Surrogate-model predictions

Calculations on Cd (0001) bonded to TaB (111) with ML-r2SCAN+rVV10 (remark: this method has passed no lab check, and failed one on pairs that react) yield a work of separation of 2.08 J/m². Calculations on CuPd (110) bonded to SnO2 (100) with ML-r2SCAN+rVV10 (remark: this method failed a lab check: a work of adhesion's change between two substrates) yield a work of separation of 1.29 J/m². Calculations on P63/mmc Cr2AlC(10-10) on P-4m2 AlInAs2(100) [zincblende (110)] with ML-r2SCAN+rVV10 (remark: this method failed a lab check: work of separation) yield a work of separation of 1.17 J/m². Calculations on I4/mcm Nb5Si3(110) on P63/m Nb3Se4(10-10) with ML-r2SCAN+rVV10 yield a work of separation of 1.92 J/m². Calculations on P63/mmc Mg(10-11) on Pmmn Ag3Sn(001) with ML-r2SCAN+rVV10 yield a work of separation of 1.64 J/m². With ML-r2SCAN+rVV10, we obtain for a film of HfMo2 (100) on Si3Ge (110) [diamond structure (100)] (remark: this method failed a lab check: work of separation) a work of separation of 5.16 J/m². With ML-r2SCAN+rVV10, we obtain for a film of ScNiSb (110) on ZnTe (110) a work of separation of 1.7 J/m². Calculations on a film of CoB (001) on hexagonal YSi2 (10-11) with ML-r2SCAN+rVV10 yield a work of separation of 3.5 J/m².